Ca₂Ga₂Rh₅Sb (P4/mbm) was studied in ML-r²SCAN, where its states at the Fermi level equals 0.361 per eV per atom. Within ML-r²SCAN, FeTaYZn (F-43m) is found to have a states at the Fermi level of 0.505 per eV per atom. ScMn2Ni9 (P4/mmm) was studied in ML-r²SCAN, where its states at the Fermi level equals 0.572 per eV per atom. BaCu₄Nb₂ (Ibam) was studied in ML-r²SCAN, where its states at the Fermi level equals 0.621 per eV per atom. Cu₃Zn₅ (P-1) was studied in ML-r²SCAN, where its states at the Fermi level equals 0.207 per eV per atom. CuGa₃Mn₆Pt₄Y₂ (Pm) was studied in ML-r²SCAN, where its states at the Fermi level equals 0.507 per eV per atom. Within ML-r²SCAN, PtRh₂RuZn₄ (Amm2) is found to have a states at the Fermi level of 0.465 per eV per atom. Ca₅InRh₄ (P4/mmm) was studied in ML-r²SCAN, where its states at the Fermi level equals 0.470 per eV per atom. Hf₂S₄Sr (Cmcm) was studied in ML-r²SCAN, where its states at the Fermi level equals 0.293 per eV per atom. CPTiV (Cmmm) was studied in ML-r²SCAN, where its states at the Fermi level equals 0.273 per eV per atom. Within ML-r²SCAN, Pb₂SrTi₂ (P4/nmm) is found to have a states at the Fermi level of 0.405 per eV per atom. Within ML-r²SCAN, Al₃BaRu (Pm-3m) is found to have a states at the Fermi level of 0.357 per eV per atom. Within ML-r²SCAN, Ca5Ir19As12 (P-62m) is found to have a states at the Fermi level of 0.416 per eV per atom. GaHf₂Rh₃ (P-3m1) was studied in ML-r²SCAN, where its states at the Fermi level equals 0.76 per eV per atom. O₇Sc₂Sr₃ (I4/mmm) was studied in ML-r²SCAN, where its states at the Fermi level equals 0.465 per eV per atom. FeNiP₂Ti₄ (Pm) was studied in ML-r²SCAN, where its states at the Fermi level equals 0.600 per eV per atom. Within ML-r²SCAN, Ag₂In₂Mg₂Pr (R-3m) is found to have a states at the Fermi level of 0.441 per eV per atom. Within ML-r²SCAN, CaIrSn₂ (Cmcm) is found to have a states at the Fermi level of 0.351 per eV per atom. Within ML-r²SCAN, InCo5Ga6 (C2/m) is found to have a states at the Fermi level of 0.317 per eV per atom. GaY₂Zn (Fm-3m) was studied in ML-r²SCAN, where its states at the Fermi level equals 0.644 per eV per atom. Hf₃PS₆Y₃ (Imm2) was studied in ML-r²SCAN, where its states at the Fermi level equals 0.298 per eV per atom. Within ML-r²SCAN, GaMnPo₂ (P-3m1) is found to have a states at the Fermi level of 0.188 per eV per atom. Within ML-r²SCAN, Ge₂SbSe₃Y₆ (C2/m) is found to have a states at the Fermi level of 0.178 per eV per atom. MoTa₆Zr (P4/mmm) was studied in ML-r²SCAN, where its states at the Fermi level equals 1.19 per eV per atom. Ba3Na4C2 (C2/m) was studied in ML-r²SCAN, where its states at the Fermi level equals 0.570 per eV per atom. Within ML-r²SCAN, Ga₅Mn₂Pd (I4/mmm) is found to have a states at the Fermi level of 0.346 per eV per atom. Within ML-r²SCAN, MoRhRuZn (Pmmm) is found to have a states at the Fermi level of 0.647 per eV per atom. Within ML-r2SCAN+rVV10, P₂Te₄Ti₅ (R-3m) is found to have a states at the Fermi level of 0.327 per eV per atom. AlB₄Sc₃ (Pmmm) was studied in ML-r²SCAN, where its states at the Fermi level equals 0.303 per eV per atom. Within ML-r²SCAN, LaPdCu2 (Cmcm) is found to have a states at the Fermi level of 0.413 per eV per atom. Co₃In₂Nb₃Ni₃₀Zn₂ (P4/nmm) was studied in ML-r²SCAN, where its states at the Fermi level equals 0.655 per eV per atom. Within ML-r2SCAN+rVV10, K6TlCl8 (Fm-3m) is found to have a states at the Fermi level of 0.235 per eV per atom.